A fitted model's guesses for known or invented materials.

A (221)-oriented surface of tetragonal Lu₂Au₂Sn intermetallic (P4/mbm, tetragonal) was studied in ML-r2SCAN, where its work function equals 3.84 eV.
tetragonal RbPb₂SiO₄F (I4/mcm, tetragonal) was studied in ML-r2SCAN, where its electronic permittivity equals 3.65.
largely disordered NiNb on amorphous Al2O3 was studied in ML-r2SCAN (remark: a learned potential made the glass; this method failed a lab check), where its effective work function equals 4.01 eV.
Within ML-r2SCAN, orthorhombic Mg₂Zn₆Cd₆HgSe₁₅ (Fddd, orthorhombic) is found to have a mean lattice thermal conductivity with one isotope of each element at 300 K by the Boltzmann equation in r2SCAN of 1.71 W/(m K).
glassy Cu₈₄Y₁₆ was studied in ML-r2SCAN (remark: a learned potential made the glass), where its density equals 7.69 g/cm³.
the interface between Ca₃Cr and amorphous ZrO₂ was studied in ML-r2SCAN (remark: a learned potential made the glass), where its unrelaxed work of separation equals 3.54 J/m².
Within ML-r2SCAN, cubic TiWBe₂ intermetallic (Fm3̄m, cubic) is found to have a plasma frequency of 4.85 eV.
rhombohedral barium samarium rhodium oxide Ba₃SmRhO₆ (R3̄c, rhombohedral) was studied in ML-r2SCAN (remark: without LO-TO splitting), where its top optical phonon equals 535 cm⁻¹.
Within ML-r2SCAN with HSE06's shift, Si₀.₅₇B₀.₂₅Sr₀.₁₈O₁.₆₉₅ glass (remark: a learned potential made the glass; this method failed a lab check) is found to have an estimated Tauc gap of 6.83 eV.
Mg3Be2Ge20Te25 (P1) (temperature: 300) was studied in ML-r2SCAN+rVV10, where its mean lattice thermal conductivity with one isotope of each element at 300 K by the Boltzmann equation in r2SCAN equals 1.59 W/(m K).
Within ML-r2SCAN, InOF (Fddd) is found to have a bulk modulus of 157 GPa.
KHfF5 (Cmce) was studied in ML-HSE06, where its electronic permittivity equals 2.17.
Li_Mg in Er₂MgSe₄ spinel was studied in ML-r2SCAN+rVV10 with HSE06 band edges (remark: further charges may be stable; 4f levels left out), where its transition level above valence band (0/-1) equals 0.18 eV.
K4(CaO4)Mo (Pmc21) was studied in ML-HSE06, where its estimated band gap equals 1.45 eV.
the monoclinic Mg(InF₄)₂(110) surface (C2/c, monoclinic) (from the bulk band edges) was studied in ML-r2SCAN+rVV10, where its ionization potential equals 10.20 eV.
Within ML-r2SCAN, Mn-doped Rh at 600 K is found to have a free energy of segregation to grain boundaries of -0.13 eV.
Within ML-r2SCAN, Sc8Nb6Zn3Sn (P1) is found to have a plasma frequency of 2.07 eV.
Within ML-r2SCAN+rVV10, the cubic mercury molybdenum oxide HgMoO₃(210) surface (Pm3̄m, cubic) is found to have a work function of 4.79 eV.
Within ML-r2SCAN, an amorphous SiO₂/HfO₂ stack with an oxide layer whose cations are 75% gallium and 25% actinium (remark: a learned potential made the glass; this method failed a lab check; the HfO2 is largely crystalline) is found to have a threshold shift of -0.159 V.
Ga_Ge in trigonal K₂GeF₆ was studied in ML-DD-RSH-CAM (remark: further charges may be stable), where its transition level above valence band (0/-1) equals 4.90 eV.
Within ML-GW (G0W0@r2SCAN), orthorhombic Er₂SeS₂ (Immm, orthorhombic) (remark: 4f levels left out) is found to have an estimated band gap of 3.45 eV.
Within ML-r2SCAN, rhombohedral lithium zinc scandium sulfide LiZn₂ScS₄ (R3m, rhombohedral) is found to have an electronic permittivity by r2SCAN of 5.81.
Within ML-r2SCAN, WMo3Cr4 (Pmmm) is found to have a shear modulus of 124 GPa.
Within ML-HSE06 with spin–orbit coupling, the AlₓGa₁₋ₓAs (x = 0.1875)/GaAs₀.₇₅P₀.₁₂₅Sb₀.₁₂₅ heterojunction (substrate: GaAs(001)) (remark: this method failed a lab check) is found to have an electron barrier from the first layer into the second of -0.08 eV.